Predictions of a model fitted to DFT for real and hypothetical materials.

Hf3MoZn2 in P-3m1, (0001) surface / ML-r²SCAN / γ_surf: 2.07 J/m²
bilayer KF(H2O)2 / ML-r²SCAN+rVV10 (remark: this method failed a lab check) / work of separation W_sep: 0.563 J/m²
Sr6Mn6As3Pt15Rh4 in No. 55, (041) face / ML-r²SCAN / workfunction: 3.80 eV
face-centered cubic Ag (100) on top of cubic ScAuSn (100) / ML-r²SCAN+rVV10 with HSE06 band edges (remark: this method failed a lab check) / barrier height Φ_Bn: 0.25 eV
Y2FeMoO6 in P21/c / ML-r²SCAN+U / electron band mass: 4.4 m_0
CaAlTe4 (2L) / ML-r²SCAN+rVV10 (remark: this method failed a lab check) / work of separation W_sep: 0.302 J/m²
Sc3Si5 on CdSe(0001) / ML-r²SCAN / interfacial energy σ: -0.77 J/m²
WNbKO6 in No. 62 / ML-DD-r²SCANH with spin-orbit coupling / estimated bandgap energy: 5.09 eV
Ga2In3Zn2Si3 in No. 11 / ML-r²SCAN / estimated bandgap energy: 0.00 eV
SnYSr3GeS5 in No. 2, T = 300 K / ML-r²SCAN+rVV10 / lattice thermal conductivity κ_pure of isotopically pure material: 2.11 W/(m·K)
amorphous Co50B36Hf8Nb6 / ML-r²SCAN (remark: a learned potential made the glass) / per-atom formation energy: -0.18 eV atom⁻¹
IrFeKN6 in No. 5 / ML-r²SCAN+U / electron band mass: 4.5 m_0
Hf3ZnN2 in No. 2, (10-1) face / ML-BEEF-vdW, on RPBE's structures / BEEF-vdW adsorption energy of CH3: 0.11 eV
MoNb6Ti4TaHf in No. 147, (120) face / ML-r²SCAN / workfunction: 3.84 eV
FeSi4As4 in No. 1, point defect S_As / ML-r²SCAN with HSE06 band edges (remark: further charges may be stable) / (1+/0) level relative to the valence band maximum: 1.69 eV
rock-salt PaN (111) on top of orthorhombic SrCaGe (100) / ML-r²SCAN+rVV10 with HSE06 band edges (remark: this method failed a lab check) / barrier height Φ_Bn: 0.24 eV